Neural-network predictions for known or invented materials (not first-principles results).

We ran ML-r²SCAN+rVV10 on K₃La₂As₃ (P2₁/m, #11) and found that its second-order elastic constant C13 is 17 GPa. When MnNi₂Al₃ (I4/mmm, #139) is calculated with ML-PBEsol, the saturation magnetisation μ_0M_s is 0.08 T.